| formula | space group | method | remark | result |
|---|---|---|---|---|
| amorphous WO3-ZnO-Al2O3 (30 mol% ZnO and 11.1 mol% Al2O3, balance WO3) | - | ML-r²SCAN+rVV10 | a learned potential made the glass | ΔE_form -2.30 eV atom⁻¹ |
| Al8Pd2Ce | Cc | ML-r²SCAN | - | resistivity ρ at 300 K 38.9 uOhm cm |
| Sc3MgO | Cm | ML-HSE06 | - | estimated VBM–CBM gap 0.00 eV |
| TcHf7Cd16O32 | C222_1 | ML-HSEsol | - | estimated VBM–CBM gap 2.29 eV |
| Cr16NbMg9B4 | Pmm2 | ML-r²SCAN | - | Drude plasma energy ħΩ_p 1.87 eV |
| Ta2TeO8(100) surface | P2_1/c | ML-r²SCAN | - | E_vac − E_VBM 7.81 eV |
| ZnTe–In0.625Ga0.375As0.875P0.125 heterointerface, pseudomorphic on AlAs0.6875Sb0.3125(001) | - | ML-HSE06 + spin-orbit coupling | this method failed a lab check | conduction band step from ZnTe to In0.625Ga0.375As0.875P0.125 -1.36 eV |
| Sc10Si6C | P-31m | ML-r²SCAN | - | estimated VBM–CBM gap 0.00 eV |